| Compound | Functional | n-type barrier height [eV] |
|---|---|---|
| Sc(0001) on BaO-terminated BaTiO3(001) | ML-r2SCAN+rVV10 with HSE06 band edges | -0.02 |
| Pt3Sn(111) on MgAl2O4(001) | ML-r2SCAN+rVV10 with HSE06 band edges | 3.86 |
| Zr(0001) on LaInO3(100) | ML-r2SCAN+rVV10 with HSE06 band edges | 0.60 |
| NiAl(110) on Sb2O3(100) | ML-r2SCAN+rVV10 with HSE06 band edges | 1.14 |
| K(110) on corundum-type Al2O3(11−20) | ML-r2SCAN+rVV10 with HSE06 band edges | 2.00 |
| Cr(110) on TiO2-ended SrTiO3(001) (cubic perovskite structure) | ML-r2SCAN+rVV10 with HSE06 band edges | 0.00 |
| Au(111) on Sr2TiO4(001) | ML-r2SCAN+rVV10 with HSE06 band edges | 2.09 |
| Ir(001) on Sr-terminated SrHfO3(101) | ML-r2SCAN+rVV10 with HSE06 band edges | 2.65 |
| V(110) on Nb2O5(111) | ML-r2SCAN+rVV10 with HSE06 band edges | 0.27 |
| Fe(110) on Si2N2O(010) | ML-r2SCAN+rVV10 with HSE06 band edges | 3.90 |
| Al(001) on SnO2(110) (rutile structure) | ML-r2SCAN+rVV10 with HSE06 band edges | -0.54 |
| Rh(111) on La-ended La2SiO5(010) (X1 oxyorthosilicate structure) | ML-r2SCAN+rVV10 with HSE06 band edges | 2.87 |
| Co(0001) on corundum-type In2O3(0001) | ML-r2SCAN+rVV10 with HSE06 band edges | -0.25 |
| Re(0001) on Y2SiO5(001) | ML-r2SCAN+rVV10 with HSE06 band edges | 3.11 |
| Co(0001) on CaCO3(10−14) (calcite structure) | ML-r2SCAN+rVV10 with HSE06 band edges | 3.64 |
| W(110) on CaMoO4(001) | ML-r2SCAN+rVV10 with HSE06 band edges | 0.67 |